Machine-learning estimates, not calculations

We ran ML-estimated r²SCAN+rVV10 on P6/mmm YSi2(11-20) on I41md NbAs(101) and found that its work of separation is 2.04 J/m².
We ran ML-estimated r²SCAN+rVV10 on Zr5Al3C (10-10) [P63/mcm] on a NbO (100) [Pm-3m] substrate and found that its work of separation is 3.26 J/m².